Within ML-r2SCAN+rVV10, orthorhombic ScH$_2$I$_3$ (space group No. 38) is found to have an estimated bandgap of 1.76 eV.
Within ML-r2SCAN+rVV10 with HSE06 band edges, 1L-GaSe on a TiSe$_2$ electrode (remark: this method failed a lab check) is found to have an electron Schottky barrier of 2.05 eV.
Within ML-r2SCAN, monoclinic Sc$_9$Ni$_{10}$Pt$_8$ (space group No. 12) is found to have an estimated bandgap of 0.00 eV.
Within ML-r2SCAN+rVV10, Fm-3m Pt(100) on Imma BaPbO3(001) (remark: this method failed a lab check) is found to have a separation work of 2.35 J m-2.
monoclinic Na$_3$RbBe$_2$F$_8$ (space group No. 12) was studied in ML-r2SCAN, where its E$_{form}$ equals -3.27 eV per atom.
Within ML-r2SCAN+rVV10, bilayer SrHF (remark: this method failed a lab check) is found to have an interfacial work of separation of 0.409 J m-2.
the CsCuO(110)/InSb(110) interface was studied in ML-r2SCAN+rVV10 (remark: this method failed a lab check), where its separation work equals 0.25 J m-2.
Within ML-r2SCAN, rhombohedral Na$_4$Sn$_3$GeP$_4$ (0001) (space group No. 160) (from the bulk band edges) is found to have an ionisation energy of 2.52 eV.
Within ML-r2SCAN+rVV10, trigonal SrBe$_2$P$_2$ (10$\bar{1}$2) (space group No. 164) is found to have a surface energy σ of 0.70 J m-2.
Ag2ZnSiTeS3 (space group Cm) was studied in ML-r2SCAN, where its estimated bandgap equals 1.07 eV.
triclinic C$_{12}$H$_{12}$F$_3$NO$_2$ (space group No. 2) was studied in ML-r2SCAN+rVV10, where its electron effective mass equals 7.2 m_0.
Within ML-r2SCAN, a dilute W solute in Ga (space group Fm-3m) is found to have a heat of solution ΔH$_{sol}$ from the pure element of 1.45 eV.